Rough figures, taken from calculations and perturbed at random

Crystal, Symmetry, System, Method, Remark, Result
4H-SiC, -, "B–vacancy pair moving on the Si sublattice, neutral, unpaired electrons: 1", approximate HSE06, -, (0 0 1) in-plane migration barrier 6.98 eV
corundum (Al2O3), -, Cl–Zr defect pair (Cl(O)–Zr(Al)), approximate HSE06, Cl_O–Zr_Al(-1) has rearranged away from the named sites; the host may rearrange around Cl_O–Zr_Al(-1), acceptor ionization energy (0/-1) 7.13 eV
HfO2, "Pca21, orthorhombic", vacancy–vacancy defect pair (V(Hf)–V(O)), approximate HSE06, the host may rearrange around v_Hf–v_O(+2); a lower state of v_Hf–v_O(+2) may be missing; the host may rearrange around v_Hf–v_O(+1), (+2/+1) defect level below the bottom of the conduction band 4.6 eV
wurtzite GaN, P63mc, Fe on Ga's site next to a vacancy of Ga, approximate HSE06, -, "binding energy Eb ((Fe(Ga)–V(Ga))⁰ formed from Fe(Ga)⁰ + V(Ga)⁰, positive = bound) 0.04 eV"